Approximate values from a learned model for possibly hypothetical materials (not first-principles results).

Task: estimate the ML-DFT-r2SCAN result for the (001) surface of Ga7AlO12 (P-1).
Answer: specific surface energy 1.3 J m⁻²

Q: What does ML-r2SCAN+rVV10 give for K2NaGaAs2(110) (Cmce, no. 64)?
A: The specific surface energy is 0.5 J m⁻².

Task: estimate the ML-DFT-r2SCAN result for Ba2Y2MgZnCdS8(021) (P2_1/c, no. 14).
Answer: specific surface energy 0.6 J m⁻²

Q: What does ML-DFT-r2SCAN give for ThSi(31-2) (C2/m, no. 12)?
A: The specific surface energy is 1.2 J m⁻².